* amorphous Nb0.75Si0.25O1.16N0.81: ML-r²SCAN with HSE06's shift (remark: a learned potential made the glass; this method failed a lab check) estimated Tauc gap 3.12 eV
* amorphous Sn6Ge28Te3Se63 (at.%): ML-r²SCAN with HSE06's shift (remark: a learned potential made the glass; this method failed a lab check) estimated Tauc gap 1.37 eV
* amorphous Ge42Si21Se37 (at.%): ML-r²SCAN with HSE06's shift (remark: a learned potential made the glass; this method failed a lab check) estimated Tauc gap 0.91 eV
* amorphous (La2O3)0.66(Ta2O5)0.34: ML-r²SCAN with HSE06's shift (remark: a learned potential made the glass; this method failed a lab check) estimated Tauc gap 5.14 eV
* amorphous Si0.51Ga0.49O0.64N0.75: ML-r²SCAN with HSE06's shift (remark: a learned potential made the glass; this method failed a lab check) estimated Tauc gap 3.83 eV
* amorphous (GeO2)0.451(SiO2)0.393(B2O3)0.156: ML-r²SCAN with HSE06's shift (remark: a learned potential made the glass; this method failed a lab check) estimated Tauc gap 5.85 eV
* amorphous Ta0.35Zr0.25Si0.25La0.15O0.88N0.81: ML-r²SCAN with HSE06's shift (remark: a learned potential made the glass; this method failed a lab check) estimated Tauc gap 3.39 eV
* amorphous As21Se38S41: ML-r²SCAN with HSE06's shift (remark: a learned potential made the glass; this method failed a lab check) estimated Tauc gap 1.78 eV
* amorphous B0.64La0.36O0.35N0.77: ML-r²SCAN with HSE06's shift (remark: a learned potential made the glass; this method failed a lab check) estimated Tauc gap 3.66 eV
* amorphous Zr0.82W0.18O0.98N0.8: ML-r²SCAN with HSE06's shift (remark: a learned potential made the glass; this method failed a lab check) estimated Tauc gap 3.01 eV
* amorphous Si42Ge31Ta27 oxide: ML-r²SCAN with HSE06's shift (remark: a learned potential made the glass; this method failed a lab check) estimated Tauc gap 5.35 eV
* amorphous Nb0.83Zr0.17O1.11N0.87: ML-r²SCAN with HSE06's shift (remark: a learned potential made the glass; this method failed a lab check) estimated Tauc gap 2.94 eV
* amorphous (HfO2)0.714(Ta2O5)0.081(ZrO2)0.13(TiO2)0.076: ML-r²SCAN with HSE06's shift (remark: a learned potential made the glass; this method failed a lab check) estimated Tauc gap 4.59 eV
* amorphous (SnO2)0.869(In2O3)0.047(ZrO2)0.084: ML-r²SCAN with HSE06's shift (remark: a learned potential made the glass; this method failed a lab check) estimated Tauc gap 2.46 eV
* amorphous In25Ge24Te51 (at.%): ML-r²SCAN with HSE06's shift (remark: a learned potential made the glass; this method failed a lab check) estimated Tauc gap 0.47 eV
* amorphous Mg61Hf19Ni12Y8 oxide: ML-r²SCAN with HSE06's shift (remark: a learned potential made the glass; this method failed a lab check) estimated Tauc gap 4.76 eV
* amorphous La61Ti25Si14 oxide: ML-r²SCAN with HSE06's shift (remark: a learned potential made the glass; this method failed a lab check) estimated Tauc gap 4.73 eV
* amorphous B2O3–In2O3 (57 mol% B2O3, 43 mol% In2O3): ML-r²SCAN with HSE06's shift (remark: a learned potential made the glass; this method failed a lab check) estimated Tauc gap 3.83 eV
* amorphous Ge11Te69Se20: ML-r²SCAN with HSE06's shift (remark: a learned potential made the glass; this method failed a lab check) estimated Tauc gap 0.68 eV
* amorphous (SrO)0.6(TiO2)0.4: ML-r²SCAN with HSE06's shift (remark: a learned potential made the glass; this method failed a lab check) estimated Tauc gap 4.75 eV
* amorphous Hf61Ba23Si16 oxide: ML-r²SCAN with HSE06's shift (remark: a learned potential made the glass; this method failed a lab check) estimated Tauc gap 5.66 eV
* amorphous (ZrO2)0.733(La2O3)0.163(HfO2)0.105: ML-r²SCAN with HSE06's shift (remark: a learned potential made the glass; this method failed a lab check) estimated Tauc gap 5.20 eV
* amorphous (HfO2)0.883(Ga2O3)0.089(Nb2O5)0.028: ML-r²SCAN with HSE06's shift (remark: a learned potential made the glass; this method failed a lab check) estimated Tauc gap 4.70 eV
* amorphous (P2O5)0.597(ZrO2)0.319(Al2O3)0.084: ML-r²SCAN with HSE06's shift (remark: a learned potential made the glass; this method failed a lab check) estimated Tauc gap 5.98 eV
* amorphous (Al2O3)0.285(Y2O3)0.175(HfO2)0.35(ZrO2)0.19: ML-r²SCAN with HSE06's shift (remark: a learned potential made the glass; this method failed a lab check) estimated Tauc gap 5.57 eV
* amorphous Al10As8Te4S78 (at.%): ML-r²SCAN with HSE06's shift (remark: a learned potential made the glass; this method failed a lab check) estimated Tauc gap 1.80 eV
* amorphous (B2O3)0.458(P2O5)0.28(Na2O)0.131(BaO)0.131: ML-r²SCAN with HSE06's shift (remark: a learned potential made the glass; this method failed a lab check) estimated Tauc gap 7.34 eV
* amorphous As68Zr28B4 oxynitride with 26% N: ML-r²SCAN with HSE06's shift (remark: a learned potential made the glass; this method failed a lab check) estimated Tauc gap 3.53 eV
* amorphous Ca72Ti15Ta13 oxide: ML-r²SCAN with HSE06's shift (remark: a learned potential made the glass; this method failed a lab check) estimated Tauc gap 4.74 eV
* amorphous (Y2O3)0.709(ZrO2)0.291: ML-r²SCAN with HSE06's shift (remark: a learned potential made the glass; this method failed a lab check) estimated Tauc gap 5.26 eV
* amorphous Co52Ba33Si15 oxynitride with 23% N: ML-r²SCAN with HSE06's shift (remark: a learned potential made the glass; this method failed a lab check) estimated Tauc gap 3.43 eV
* amorphous (In2O3)0.561(Al2O3)0.193(TiO2)0.175(ZnO)0.07: ML-r²SCAN with HSE06's shift (remark: a learned potential made the glass; this method failed a lab check) estimated Tauc gap 2.95 eV